Estimates, from a fitted model

For each compound: ML-estimated formation enthalpy [eV/atom]; ML-estimated shear modulus [GPa]; ML-estimated highest phonon frequency ω_max [cm⁻¹]
Li$_{3}$Si$_{4}$ (Cmmm, no. 65): -0.17, 43.6, 460
DyOs: -0.26, 52, 180
CsLi3H10Ga2: -0.25, 14.2, 1800
Ba$_{3}$Se$_{2}$: -1.82, 15.8, 140
LiSn3: -0.22, 15.0, 210
CaH$_{2}$Cl$_{2}$O$_{7}$: -0.84, 14.5, 1900
Sc$_{7}$Br$_{10}$: -1.71, 16.9, 280
LiTa2: 0.10, 53, 380
Hg$_{2}$Re$_{6}$Cd$_{2}$O$_{25}$: -1.46, 12.5, 1000
Al$_{2}$IrS$_{4}$: -1.09, 42.0, 490
Ni$_{2}$SiSc: -0.75, 71, 360
Al$_{6}$Ca$_{5}$Te$_{2}$SeO$_{21}$: -2.85, 38.9, 930
ScP3: -0.82, 53, 460
CdHOF: -1.67, 23.4, 2100
Ni$_{2}$ZrC (Fm$\bar{3}$m, no. 225): -0.56, 81, 530
TbBr: -1.55, 18.3, 150
Cs2AgICl6: -1.25, 7.1, 300
LuO (Fm$\bar{3}$m, no. 225): -3.09, 94, 370
ScOCl: -3.34, 28.0, 600
Al$_{4}$Sc: -0.36, 47.9, 360
Mn$_{0.703}$Fe$_{0.2421}$Y$_{0.0049}$Cu$_{0.05}$: -0.04, 74, 320
InO$_{2}$: -1.53, 65, 760
Ru$_{11}$Ir$_{20}$: -0.02, 220, 210
MgW2S7: -0.64, 9.3, 550